Surrogate-model predictions

Task: estimate the ML-predicted r2SCAN+rVV10 result for P3̄m1 La₂O₂S (011̄1) on top of P3̄m1 BaMg₂Sb₂ (101̄1).
Answer: work of separation 0.68 J/m²

Q: What does ML-predicted r2SCAN+rVV10 give for Pnma SrRuO₃ (010) on top of Pm3̄m ScPt₃ (110)?
A: The work of separation is 2.92 J/m².

Q: What does ML-predicted r2SCAN+rVV10 give for R3̄m TlBiS₂ (011̄2) on top of P4̄m2 Ga₂AsP (100) [zincblende (110)]?
A: The work of separation is 0.63 J/m².

Q: What does ML-predicted r2SCAN+rVV10 give for Pmmn RuB₂ (100) on top of Im3̄m Mo (111)?
A: The work of separation is 4.82 J/m².

Q: What does ML-predicted r2SCAN+rVV10 give for P63/mmc Ti3AlC2(0001) on R-3m B6P(0001) (remark: this method failed a lab check: work of separation)?
A: The work of separation is 5.77 J/m².

Task: estimate the ML-predicted r2SCAN+rVV10 result for P4/nmm Ta₂Se (001) on top of I4/mcm Hf₂Si (001).
Answer: work of separation 2 J/m²

Task: estimate the ML-predicted r2SCAN+rVV10 result for P63/mmc AuSn(0001) on Pnma PdGe(011).
Answer: work of separation 2 J/m²

Q: What does ML-predicted r2SCAN+rVV10 give for Fm3̄m LiF (100) on top of I4̄2d CaGeN₂ (001)?
A: The work of separation is 0.66 J/m².

Q: What does ML-predicted r2SCAN+rVV10 give for I4/m Ta₄N₅ (100) on top of Fm3̄m Co (100)?
A: The work of separation is 2.72 J/m².

Q: What does ML-predicted r2SCAN+rVV10 give for Fd3̄m ZnGa₂O₄ (110) on top of Pmmn CrSBr (001)?
A: The work of separation is 0.34 J/m².

Q: What does ML-predicted r2SCAN+rVV10 give for Fm3̄m Co (100) on top of Cmcm CaPtO₃ (110) (remark: this method failed a lab check: work of separation)?
A: The work of separation is 3.64 J/m².

Task: estimate the ML-predicted r2SCAN+rVV10 result for I4/mmm Pa (101) on top of I4₁md NbAs (001).
Answer: work of separation 4.63 J/m²